Compound, Space group, Method, ρ [g/cm3]
Ir₄CuB₃, Pmmm, ML-r2SCAN meta-GGA, 15.9